# Properties predicted by machine learning for real and hypothetical materials (not simulated directly)

ML-r2SCAN+rVV10 shifted to the HSE06 gap gives K4Sb3NpS8 (space group R-3m) a refractive index along the c axis at 589 nm of 2.66.
ML-r2SCAN shifted to the HSE06 gap predicts that Cs2Ba2V2OsO12 (space group Pnma) has a refractive index along the c axis at 589 nm of 2.14.